Surrogate-model predictions

- zinc-blende InP (F-43m), Y_In-Mn_i complex: ML-estimated HSE06 (remark: shallow levels aren't counted) transition level for +1/0 relative to the VBM 1.05 eV
- zinc-blende GaP, single Na atom replacing Ga adjacent to a single Mo atom replacing Ga: ML-HSE06 (remark: shallow levels aren't counted) ε(-1/-2) above the valence band maximum 1.81 eV
- 4H-SiC, C on Si's site next to W on C's site: ML-HSE06 (remark: shallow levels aren't counted) E(0/-1) − E_VBM 3.09 eV
- molybdenite (MoS2) (P63/mmc), Hf at a site normally held by Mo adjacent to a single P atom replacing Mo: ML-HSE06 (remark: shallow levels aren't counted) location of ε(-2/-3) above the valence band edge 1.18 eV
- tetragonal SrTiO3, molybdenum on the strontium site paired with silicon substituting for strontium: ML-predicted HSE06 (remark: shallow levels aren't counted) E(+6/+5) − E_VBM 1.32 eV
- polar orthorhombic HfO2, Re replacing a Hf atom beside a Mo atom occupying a Hf site: surrogate HSE06 (remark: shallow levels aren't counted) transition level above valence band (+1/0) 3.86 eV
- wurtzite GaN (P63mc), As_N-Se_N pair: ML-HSE06 (remark: shallow levels aren't counted) transition level above valence band (+2/+1) 0.29 eV
- germanium, P on Ge's site next to interstitial Li: ML-estimated HSE06 (remark: shallow levels aren't counted) energy of the +2/0 transition above the valence band top 0.55 eV
- alpha-quartz SiO2, Cd_Si substitutional defect and Na substituting for Si on neighbouring sites: surrogate HSE06 (remark: shallow levels aren't counted) transition level above valence band (-1/-2) 3.24 eV
- β-Ga2O3, first-neighbour pair formed by La on the Ga sublattice and the Ge-on-Ga substitution: ML-estimated HSE06 (remark: shallow levels aren't counted) +2/+1 level relative to the VBM 0.32 eV
- anatase TiO2, one Ga atom in place of a host O atom directly beside K at a site normally held by Ti: ML-HSE06 (remark: shallow levels aren't counted) (0/-2) level measured from the valence band maximum 3.16 eV
- fluorite CaF2, V_F defect adjacent to one B atom in place of a host Ca atom: surrogate HSE06 (remark: shallow levels aren't counted) location of ε(-1/-2) above the valence band edge 8.81 eV